Surrogate-model predictions

1. 4H-CSi, V_Si-mediated Nb_Si diffusion, charge state -1: ML-predicted r²SCAN migration barrier 4.37 eV